{"formula": "VMo4O12", "sg": "Fmmm, No. 69", "xc": "ML-r2SCAN+U", "plasma energy ħω_p [eV]": 3.01}